Output of a DFT surrogate for possibly hypothetical materials.

Compound, Symmetry, System, Functional, Remark, Result
AcSiLuO5, P31, -, ML-r2SCAN, -, largest longitudinal g 25 mV m/N
Ir2Si3Se3, R-3, -, ML-r2SCAN+rVV10, -, vibrational free energy (600 K) -104 meV/atom
C14H20AuNS, P-1, -, ML-r2SCAN+rVV10, -, density 2.13 g/cm³
Ni4CuRe2O12, C2/m, -, ML-r2SCAN shifted to the HSE06 gap, -, birefringence at 589 nm 0.090
Mg2ZnSe2S, Cmc21, "H_{i} defect, at the allowed chemical potentials that minimize its formation energy", ML-r2SCAN with HSE06 band edges, further charges may be stable, formation energy with Fermi level at valence band top (charge 0) 2.71 eV
Fr2ThW3O12, R-3m, -, ML-r2SCAN shifted to the HSE06 gap + SOC, -, refractive index at long wavelengths 2.18
CrCoAs2, I4mm, -, ML-r2SCAN, -, size of the spin polarisation at Fermi level 7.2 %
Al4Se3, R-3m, -, ML-r2SCAN+rVV10, -, elastic constant (C12) 36 GPa
La2TiNb2Cu2O12, R3, -, ML-r2SCAN, -, vibrational free energy (298 K) 32 meV/atom
W (110)/RuB2 (110), -, -, ML-r2SCAN+rVV10, -, spacing 1.76 Å
Hf3AuCN, P-3m1, -, ML-r2SCAN, -, cohesive energy with spin-orbit coupling 6.85 eV/atom
Ca4SnBi2PtO10, Amm2, -, ML-r2SCAN, -, widest phonon gap 14 cm-1